A fitted model's guesses for possibly hypothetical materials (not first-principles results).

MoO<sub>2</sub>(010) (P2<sub>1</sub>/c) on top of SrMg<sub>2</sub>As<sub>2</sub>(0001) (P-3m1) was studied in ML-r2SCAN+rVV10 with HSE06 band edges (remark: this method failed a lab check), where its electron barrier equals 1.69 eV.
Co<sub>2</sub>MnSi(111) (Fm-3m) on top of MoSe<sub>2</sub>(0001) (P6<sub>3</sub>/mmc) was studied in ML-r2SCAN+rVV10 with HSE06 band edges (remark: this method failed a lab check), where its electron barrier equals 0.52 eV.
MoSi<sub>2</sub>(001) (I4/mmm) on top of BaSe(100) (Fm-3m) was studied in ML-r2SCAN+rVV10 with HSE06 band edges (remark: this method failed a lab check), where its electron barrier equals 0.91 eV.
ZrTe(10-10) (P-6m2) on top of CrCl<sub>3</sub>(0001) (R-3) was studied in ML-r2SCAN+rVV10 with HSE06 band edges (remark: this method failed a lab check), where its electron barrier equals 0.83 eV.
Within ML-r2SCAN+rVV10 with HSE06 band edges, Dy(10-10) (P6<sub>3</sub>/mmc) on top of ZrGeO<sub>4</sub>(001) (I4<sub>1</sub>/a) (remark: this method failed a lab check; 4f levels left out) is found to have an electron barrier of 0.92 eV.
Within ML-r2SCAN+rVV10 with HSE06 band edges, Ta<sub>4</sub>AlC<sub>3</sub>(0001) (P6<sub>3</sub>/mmc) on top of LiI(100) (Fm-3m) (remark: this method failed a lab check) is found to have an electron barrier of 1.60 eV.
Within ML-r2SCAN+rVV10 with HSE06 band edges, Fm-3m Al(111) on Pcca BiGaO3(010) (remark: this method failed a lab check) is found to have an electron barrier of 1.23 eV.
Within ML-r2SCAN+rVV10 with HSE06 band edges, Pnma Co2Si(100) on I-42m Ag2ZnSnS4(001) (remark: this method failed a lab check) is found to have an electron barrier of 0.32 eV.
Within ML-r2SCAN+rVV10 with HSE06 band edges, LaMg<sub>3</sub>(110) (Fm-3m) on top of Gd<sub>2</sub>Ti<sub>2</sub>O<sub>7</sub>(110) (Fd-3m) (remark: this method failed a lab check; 4f levels left out) is found to have an electron barrier of 0.52 eV.
Pa-3 PdSb2(100) on P3121 GaPO4(10-12), fit 3 was studied in ML-r2SCAN+rVV10 with HSE06 band edges (remark: this method failed a lab check), where its electron barrier equals 2.72 eV.
Within ML-r2SCAN+rVV10 with HSE06 band edges, P21/m HfTe3(001) on R-3m RbSmS2(10-14) (remark: this method failed a lab check; 4f levels left out) is found to have an electron barrier of 2.52 eV.
Within ML-r2SCAN+rVV10 with HSE06 band edges, PrCd(100) (Pm-3m) on top of Bi<sub>2</sub>TeO<sub>6</sub>(010) (Cmce) (remark: this method failed a lab check; 4f levels left out) is found to have an electron barrier of 0.16 eV.
TiAl(101) (P4/mmm) on top of ZnSe(110) (F-43m) was studied in ML-r2SCAN+rVV10 with HSE06 band edges (remark: this method failed a lab check), where its electron barrier equals 0.33 eV.
Pd(100) (Fm-3m) on top of Ag<sub>2</sub>O<sub>3</sub>(010) (Fdd2) was studied in ML-r2SCAN+rVV10 with HSE06 band edges (remark: this method failed a lab check), where its electron barrier equals 0.39 eV.
Within ML-r2SCAN+rVV10 with HSE06 band edges, MoO<sub>2</sub>(100) (P4<sub>2</sub>/mnm) on top of BaSi<sub>2</sub>O<sub>5</sub>(100) (Pnma), fit 2 (remark: this method failed a lab check) is found to have an electron barrier of 5.29 eV.
Pd<sub>7</sub>Se<sub>2</sub>(001) (P2<sub>1</sub>/c) on top of ZrGeTe<sub>4</sub>(010) (Cmc2<sub>1</sub>) was studied in ML-r2SCAN+rVV10 with HSE06 band edges (remark: this method failed a lab check), where its electron barrier equals 0.46 eV.